These calculated values have been blurred a little, so none is exact

## hexagonal La2O3, Al on La's site next to Si on La's site
approximate HSE06 results
binding energy for all-neutral constituents: -0.22 eV

## w-AlN, complex of Sc at a site normally held by Al and a vacancy on the Al sublattice at nearest-neighbour separation
approximate HSE06 results
remark: Sc_Al–v_Al can rearrange into a lower defect
-1/-2 thermodynamic level below the CBM: 3.33 eV

## C (Fd-3m), aluminum at a carbon site paired with arsenic at a carbon site
approximate HSE06 results
remark: at or just beyond a band edge in HSE06
energy of the 0/-2 transition above the valence band top: 5.71 eV

## zinc-blende GaP, oxygen on the phosphorus site next to oxygen at a phosphorus site
approximate HSE06 results
Fermi-level-dependent binding energy at the conduction band's bottom: 0.08 eV

## HfZrO4 (Pc), Al substituting for Hf as a nearest neighbour of one Mg atom in place of a host Hf atom, an ordered alloy
approximate HSE06 results
remark: the host may rearrange around Al_Hf–Mg_Hf(+1); a lower state of Al_Hf–Mg_Hf(+1) may be missing; the host may rearrange around Al_Hf–Mg_Hf(0)
ε(+1/0) above the valence band maximum: 0.89 eV

## rutile TiO2 (P42/mnm), H interstitial beside Ga replacing a Ti atom
approximate HSE06 results
remark: sensitive to the host's soft mode
pair binding energy for a Fermi level at the host's own trapped hole's level: 0.23 eV

## YOF (R-3m), Be on the Y site paired with a Y vacancy in charge state -4, rhombohedral
approximate HSE06 results
remark: The guest and the vacancy have formal charges of one sign, so they may repel, and be kept together only by the definition; The lowest form's or the saddle's largest moves, in the smaller cell and then in HSE06, add up to over 0.8 Å, so HSE06's value is less sure
diffusion barrier (within the (0 0 1) plane): 2.55 eV

## ZrO2 (P21/c), S_O with a neighbouring V_O [0], monoclinic
approximate r2SCAN results
remark: In HSE06, in the smaller cell, the end of a hop relaxed to below the form that HSE06's barrier counts from, so that barrier may be too low by about 0.1 eV
migration barrier (along [0 1 0]): 2.8 eV

## bulk 2H-MoS2, substitutional nitrogen on the sulfur sublattice next to a selenium atom occupying a sulfur site
approximate HSE06 results
remark: N_S–Se_S(-1) has its parts in two layers
binding energy at E_F = mid-gap: -0.27 eV

## silicon, 0 state of S_Si–V_Si pair
approximate r2SCAN results
remark: By r2SCAN's final energies the form with 2 unpaired electrons is 0.03 eV lower, but its own barrier failed a test; By HSE06's final energies the form with 2 unpaired electrons is 0.12 eV lower, but its own barrier failed a test
migration barrier (in all three dimensions): 1.99 eV

## h-BN (P63/mmc), single C atom replacing B adjacent to substitutional Mg on the B site
approximate HSE06 results
pair binding energy at total charge 0: 1.86 eV

## monoclinic HfO2, single Lu atom replacing Hf with one W atom in place of a host Hf atom as its nearest neighbour
approximate HSE06 results
ε(+1/0) referenced to the valence band edge: 2.67 eV

## α-Al2O3, Zn on Al's site next to a vacancy of O
approximate HSE06 results
fixed-charge binding energy for Zn_Al(0) + v_O(+2) → Zn_Al–v_O(+2): 0.52 eV

## 2H-WSe2, P on Se's site
approximate HSE06 results
0/-1 thermodynamic level (from VBM): 0.09 eV

## Si2N2O (Cmc21), Al_Si-N_O pair
approximate HSE06 results
binding energy of the neutral pair: 0.39 eV

## monoclinic Ga2O3, Al-on-Ga substitution and Ca occupying one Ga site side by side
approximate HSE06 results
CBM-referenced depth of ε(0/-1): 3.3 eV

## wurtzite GaN, As_N-C_Ga pair
approximate HSE06 results
remark: As_N–C_Ga(+1) can rearrange into a lower defect; As_N–C_Ga can rearrange into a lower defect
binding energy for all-neutral constituents: 1.65 eV

## SnO, -2 state of interstitial C, tetragonal
approximate r2SCAN results
remark: In r2SCAN a form with the displaced host atom further from the guest, or the host further rearranged, lies up to 0.8 eV below the lowest compact form
migration barrier (within the (0 0 1) plane): 1.86 eV

## bulk 2H-WS2, one Mo atom in place of a host W atom with the S monovacancy as its nearest neighbour
approximate HSE06 results
binding energy for all-neutral constituents: -0.21 eV

## α-quartz SiO2, P_Si-V_O complex
approximate HSE06 results
transition level above valence band (+1/0): 5.73 eV

## zinc-blende ZnSe, Cl_i with charge +1
approximate r2SCAN results
rate-limiting migration barrier (in all three dimensions): 0.89 eV

## rock-salt MgO, Li atom occupying a Mg site next to a Ti atom occupying a Mg site
approximate HSE06 results
binding energy (positive if they attract) (Fermi level at the conduction band's bottom): 0.09 eV

## Ge, B_Ge–V_Ge pair in the -1 charge state, diamond-cubic
approximate HSE06 results
remark: At the lowest form or the saddle a carrier is only weakly bound, and spreads over much of the supercell
hopping barrier for long-range diffusion (in all three dimensions): 2.53 eV

## rhombohedral LaAlO3, He_int [0]
approximate HSE06 results
migration enthalpy (in all three dimensions): 0.84 eV